Q: What does ML-r2SCAN+rVV10 give for amorphous Ca47Al33B20 oxynitride with 45% N (remark: a learned potential made the glass)?
A: The density is 2.80 g/cm³.

Task: estimate the ML-r2SCAN+rVV10 result for amorphous Te23Se77 (remark: a learned potential made the glass).
Answer: density 4.67 g/cm³

Task: estimate the ML-r2SCAN+rVV10 result for a-Te0.78Ge0.17Sb0.05 (remark: a learned potential made the glass).
Answer: density 5.54 g/cm³

Q: What does ML-r2SCAN+rVV10 give for amorphous Sn50In40Ge10 oxide (remark: a learned potential made the glass)?
A: The density is 6.52 g/cm³.

Q: What does ML-r2SCAN+rVV10 give for a-Zr0.34Ta0.3Y0.18B0.18O1.97 (remark: a learned potential made the glass)?
A: The density is 5.93 g/cm³.

Q: What does ML-r2SCAN+rVV10 give for amorphous Zr58Ba24Si18 oxide (remark: a learned potential made the glass)?
A: The density is 4.87 g/cm³.

Q: What does ML-r2SCAN+rVV10 give for a-In0.46Ta0.38W0.08Al0.08O2 (remark: a learned potential made the glass)?
A: The density is 7.14 g/cm³.

Task: estimate the ML-r2SCAN+rVV10 result for amorphous silicon lanthanum oxynitride (Si0.67La0.33O0.363N0.981) (remark: a learned potential made the glass).
Answer: density 4.42 g/cm³

Task: estimate the ML-r2SCAN+rVV10 result for amorphous Hf64Si22Al14 oxide (remark: a learned potential made the glass).
Answer: density 7.12 g/cm³

Q: What does ML-r2SCAN+rVV10 give for amorphous silicon yttrium calcium oxynitride (Si0.7Y0.28Ca0.02O1.338N0.335) (remark: a learned potential made the glass)?
A: The density is 3.40 g/cm³.

Q: What does ML-DFT-r2SCAN give for Co0.76B0.14Al0.1 amorphous alloy (remark: a learned potential made the glass)?
A: The density is 7.85 g/cm³.

Task: estimate the ML-DFT-r2SCAN result for amorphous Cr80Y10Co10 (remark: a learned potential made the glass).
Answer: density 6.34 g/cm³

Q: What does ML-r2SCAN+rVV10 give for a-In0.36Ge0.25Se0.23S0.16 (remark: a learned potential made the glass)?
A: The density is 5.36 g/cm³.

Q: What does ML-r2SCAN+rVV10 give for amorphous Si67La24Al9 oxide (remark: a learned potential made the glass)?
A: The density is 3.47 g/cm³.

Q: What does ML-DFT-r2SCAN give for Ni0.71B0.21Ti0.08 amorphous alloy (remark: a learned potential made the glass)?
A: The density is 8.01 g/cm³.

Task: estimate the ML-r2SCAN+rVV10 result for a-Hf0.9Mg0.06Al0.04O1.92 (remark: a learned potential made the glass).
Answer: density 9.11 g/cm³